Estimates for ideal, clean interfaces

P42/mmc PtS(100) on I4/mmm Ba2ZnN2(101) by estimated r²SCAN+rVV10 → work of separation (WoS) 1.82 J/m²
Pnma LaScO<sub>3</sub>(100)/P-4m2 AlInP<sub>2</sub>(100) [zincblende (110)] interface by estimated r²SCAN+rVV10 → work of separation (WoS) 1.97 J/m²
P6<sub>3</sub>/mmc TaS<sub>2</sub>(0001)/Fm-3m PbTe(111) interface by estimated r²SCAN+rVV10 (remark: this method failed a lab check: work of separation) → work of separation (WoS) 0.51 J/m²
Pm-3m CsPbCl<sub>3</sub>(100)/Aem2 Bi<sub>2</sub>TeO<sub>5</sub>(100) interface by estimated r²SCAN+rVV10 → work of separation (WoS) 0.38 J/m²
P6/mmm AlB<sub>2</sub>(10-12)/F-43m ZrCoBi(100) interface by estimated r²SCAN+rVV10 (remark: this method failed a lab check: work of separation) → work of separation (WoS) 2.92 J/m²
I4/mmm NbGa<sub>3</sub>(001)/R-3 La<sub>4</sub>Ti<sub>3</sub>O<sub>12</sub>(10-14) interface by estimated r²SCAN+rVV10 (remark: this method failed a lab check: work of separation) → work of separation (WoS) 1.24 J/m²
Fm-3m Pd(110)/I-42d CuAlTe<sub>2</sub>(110) interface by estimated r²SCAN+rVV10 (remark: this method failed a lab check: work of separation) → work of separation (WoS) 2.44 J/m²
Pnma SrCO<sub>3</sub>(101)/P2<sub>1</sub>/m TiS<sub>3</sub>(001) interface by estimated r²SCAN+rVV10 → work of separation (WoS) 0.27 J/m²